Surrogate-model predictions

## Al2O3 (R-3c), diffusing Co interstitials in charge state 0, corundum
ML-estimated r2SCAN results
migration barrier: 1.77 eV